These calculated values have been blurred a little, so none is exact

[approximate HSE06] 4H-SiC in P63mc, 1NN complex of the N_C substitutional defect with the V_Si defect (remark: N_C–v_Si can rearrange into a lower defect): -2/-3 level relative to the VBM = 2.9 eV
[approximate HSE06] monoclinic HfO2 in P21/c, complex of an extra Cu atom between lattice sites and substitutional C on the O site at nearest-neighbour separation (remark: the host may rearrange around C_O–Cu_i(-3); a level of C_O–Cu_i may be missing): (-1/-3) level measured from the valence band maximum = 5.66 eV